# Estimates from a network trained on simulations for possibly hypothetical materials

According to ML-r²SCAN, Al4Si3 (space group R3) has an estimated bandgap of 0.00 eV. According to ML-DFT-LDA, Al6Pd6Rh6Zn (space group C2/m) has an estimated bandgap of 0.00 eV. According to ML-r²SCAN, Cr4CuInS8 (space group R3m) has an estimated bandgap of 0.43 eV. At the ML-r²SCAN level, Bi6Ir8MnV (space group Fmm2) shows an estimated bandgap of 0.00 eV.